Estimates, from a fitted model

For each compound: ML-estimated low-frequency dielectric constant; ML-estimated shear modulus [GPa]; ML-estimated bulk modulus [GPa]; ML-estimated Debye temperature [K]; ML-estimated band gap [electronvolts]
CsTb3I9Cl 7.6 7.2 14.1 110 3.60
Ba2NiSi2O7 [P-421m] 8.6 44.9 99 430 4.77
Cd₀.₉₇Mn₀.₀₃S 9.0 17.5 61 220 2.55
Ba₁.₇V₀.₃YNbCe₀.₀₁₆O₆.₀₃₂ 34.0 75 138 450 2.05
Li₃₀Te₂O₂₁ 9.1 55 79 680 5.06
MgAl2PbO6 12.7 99 181 570 3.50
Sr₂CuGe₂O₇ 8.8 36.9 87 380 2.98
SrHfSiO₅ [C2/c, no. 15] 15.7 63 112 450 6.26
Ni₃TeS₆ 13.4 39.9 69 340 0.70
Tl₃PS₃ 24.2 6.3 21.0 120 2.02
Pr0.99Ca0.01MgO3 21.1 84 145 490 4.43
Sr₂Mn₃Sb₂Se₂ 15.1 24.5 39.5 220 0.98
Ba₆Er₂Zr₄O₁₇ 38.6 84 143 470 4.81
H₂NiO₄Ru 11.0 54 116 470 1.38
CsMg₄As₃ 12.6 21.1 30.7 270 1.51
TiAsS₃ [R3̄c, no. 167] 34.4 19.5 29.2 270 1.09